Machine-learning estimates, not calculations

crystal, functional, work of separation [J m⁻²]
VH2(110) on Cu6Sn5(100), surrogate r²SCAN+rVV10, 1.84
V2AlC(0001) on Mo3Si(100), surrogate r²SCAN+rVV10, 5.16
R-3m LiRhO2(0001) on R-3c Al2O3(0001), surrogate r²SCAN+rVV10, 1.98
P3121 IrGe4(10-10) on Im-3m V(100), surrogate r²SCAN+rVV10, 3.83